A fitted model's guesses (not simulated directly)

ZrIrSbO6 (P4_2nm) / ML-r2SCAN+U / hole density of states mass: 10.1 m_e